Estimates, from a fitted model

For each compound: ML-estimated linear thermal expansion coefficient [10⁻⁶ K⁻¹]; ML-estimated volume per atom [Å³/atom]; ML-estimated Debye temperature [K]
BeSnSb₂ = 7.1, 27.3, 275
Cr₁₂Fe₅As = 13, 11.98, 499
K₂SrO₂ [Pbcn, No. 60] = 21, 20.1, 328
Ga2Si2PbO8 = 4.9, 13.83, 369
AlN₀.₀₂Sb₀.₉₈ [F4̄3m, No. 216] = 4.5, 28.5, 292
Sm₆Al₃AsO₁₆ = 8, 13.26, 453
NiMo2O5 = 8, 10.86, 422
Ti₂Al₀.₉₈Ga₀.₀₂C = 8, 13.85, 706
Cs₂ZnHgI₆ = 30, 44.5, 101
Al₁.₉₇₇Si₀.₀₉₉₅Fe₀.₀₂₈Ge₀.₈₉₅₅O₅ = 6.1, 10.53, 734
Hg1.96Ba0.04Ru2O7 = 7.5, 12.29, 312
Hf0.9Zr0.1SbTe = 11, 24.9, 265
CeCuTeSe₂ = 14, 24.6, 208
AsCRu2Tb [Cmcm] = 9, 15.14, 337
In₆PbSe₁₀ = 13, 27.4, 178
Mo₀.₁V₀.₉ = 9, 13.99, 389
Ba₂LaTaO₆ = 7.1, 16.06, 322
Li2HfS3 = 19, 17.70, 318
indium(III) chloride = 30, 26.5, 166
TeO₂F₂ = 19, 14.05, 280
OS₃W₂ = 6.8, 16.83, 263
Y₂.₉₆Ca₀.₀₄GaO₆ = 10, 13.42, 489
YIr₄Au = 7.5, 16.82, 262
BaNdNiO₄ = 13, 13.75, 353